Surrogate-model predictions

Task: estimate the ML-HSE06 result for Hf on B moving with a neighbouring V_B in charge state +1 in BAs (F-43m) (zinc-blende).
Answer: migration enthalpy 3.97 eV

Q: What does ML-predicted HSE06 give for a H atom at an interstitial site beside Y replacing an Al atom in theta-Al2O3?
A: The complex binding energy for total charge -1 is 0.42 eV.

Q: What does ML-predicted HSE06 give for Sb substituting Zn and migrating via a Zn vacancy carrying total charge -2 in ZnTe (F-43m) (zinc-blende)?
A: The migration barrier is 1.4 eV.

Task: estimate the estimated r2SCAN result for the As interstitial [-1] in β-Ga2O3.
Answer: migration barrier 0.64 eV

Q: What does ML-estimated HSE06 give for the Al_Si-Be_Si pair in β-Si3N4 (P63/m)?
A: The neutral-state association energy is 0.6 eV.

Task: estimate the estimated HSE06 result for Co_i [0] in LiTaO3 (rhombohedral).
Answer: rate-limiting migration barrier 0.78 eV

Q: What does estimated HSE06 give for the F interstitial immediately neighbouring Pd substituting for Si in 4H-SiC (P63mc)?
A: The binding energy of the pair in charge state -3 is -0.48 eV.

Q: What does surrogate HSE06 give for substitutional Ge on the Zr site adjacent to an extra Co atom between lattice sites in monoclinic ZrO2 (P21/c) (remark: shallow levels aren't counted)?
A: The -1/-2 charge-state transition energy above the VBM is 4.38 eV.

Q: What does ML-estimated HSE06 give for Te substituting for Si next to interstitial Fe in silicon?
A: The energy gain upon Te_Si(+2) + Fe_i(0) → Te_Si–Fe_i(+2) is 0.13 eV.

Q: What does surrogate HSE06 give for the -2 state of O-site Te with an adjacent O vacancy in HfSiO4 (zircon-type)?
A: The activation energy for migration is 4.6 eV.

Task: estimate the estimated HSE06 result for interstitial beryllium paired with an O_i interstitial in CuAu-I ordered InGaAs2 (P-4m2) (an ordered alloy).
Answer: binding energy (attraction positive) for Be_i(+2) + O_i(0) → Be_i–O_i(+2) 0.34 eV

Q: What does estimated HSE06 give for Re on the Ga sublattice directly beside interstitial C in α-GaN (remark: shallow levels aren't counted)?
A: The +3/+2 thermodynamic level below the CBM is 2.79 eV.

Task: estimate the estimated HSE06 result for a complex of Re in place of one Hf atom and a Fe_i interstitial in monoclinic HfO2.
Answer: binding energy of the neutral pair 0.56 eV

Q: What does ML-predicted HSE06 give for a single Zn atom replacing Ga as a nearest neighbour of Y on the Ga sublattice in zinc-blende GaAs?
A: The binding energy (attraction positive) for Y_Ga(0) + Zn_Ga(-1) → Y_Ga–Zn_Ga(-1) is 0.03 eV.

Q: What does ML-estimated HSE06 give for the nearest-neighbour pair of Sb on the Ge sublattice and the Cr_i defect in rutile GeO2 (P42/mnm)?
A: The binding energy, neutral complex from neutral partners is 0.26 eV.

Q: What does ML-HSE06 give for substitutional molybdenum on the indium sublattice paired with a missing oxygen atom in bixbyite In2O3 (Ia-3)?
A: The binding energy (attraction positive) for Mo_In(+3) + v_O(+2) → Mo_In–v_O(+5) is -1.91 eV.